crystal, functional, remark, estimated E_g including tail states [eV]
"Sr–Si–Mg–O glass (22.3 at.% Sr, 16 at.% Si, 3.8 at.% Mg and 58 at.% O)", ML-DFT (r2SCAN), a learned potential made the glass, 4.06